Output of a DFT surrogate for possibly hypothetical materials (not simulated directly):

We ran ML-DFT (r2SCAN) on MnGaGeO5 in P2_1, No. 4 and found that its volume is 10.8 Å3/atom.
When Sc3Al9Co4Rh in P-62m is calculated with ML-DFT (r2SCAN), the average interband ε₂ between 800 and 2500 nm is 38.4.
When C10H14Br2IN in P-1 is calculated with ML-DFT (r2SCAN), the bandgap (r2SCAN, SOC not included) is 2.78 eV.
We ran ML-r2SCAN+rVV10 on RaSr2CaSb2O in I4mm, No. 107 and found that its hole eff. mass (ab plane) is 0.278 m0.
We ran ML-r2SCAN+U on Cr2MnSbO6 in P1, No. 1 and found that its Poisson's ratio (μ) is 0.306.
We ran ML-r2SCAN shifted to the HSE06 gap on Zr(PO4)F in C2/c and found that its Δn(589 nm) is 0.094.
When LaNi2SnP in I4mm is calculated with ML-DFT (r2SCAN), the speed of sound (transverse waves) is 2.58 km/s.
When Sc2PdCuAl4 in Amm2, No. 38 is calculated with ML-DFT (r2SCAN), the C44 is 61.3 GPa.
When BaZn3Fe2IrPt2 in P3m1, No. 156 is calculated with ML-r2SCAN+rVV10, the DOS(EF) is 0.457 per eV per atom.
When CaScGa3 in R3m, No. 160 is calculated with ML-DFT (r2SCAN), the λ at the reflectance dip is 461 nm.
We ran ML-r2SCAN shifted to the HSE06 gap on Cs2Cu2TiTe4 in C222, No. 21 and found that its RI (long-wavelength limit) is 2.66.
When MgBe2Te3 in Cmc2_1, No. 36 (T = 300 K) is calculated with ML-DFT (r2SCAN), the specific-heat-weighted anharmonic phonon linewidth in percent of frequency is 0.51.
When La6Ru2Rh in C2/m, No. 12 is calculated with ML-DFT (r2SCAN), the d(log moment)/d(log volume) is 1.23.
When AgZn2SO6 in C2/m, No. 12 is calculated with ML-DFT (r2SCAN), the K/μ is 2.92.
We ran ML-DFT (r2SCAN) on Pd2GaAl8 in C2/m, No. 12 and found that its DOS(EF) is 0.224 per eV per atom.
We ran ML-DFT (r2SCAN) on ScY2MgRh in P4/mmm, No. 123 and found that its rms electron group velocity at EF is 2.87 ×10⁵ m/s.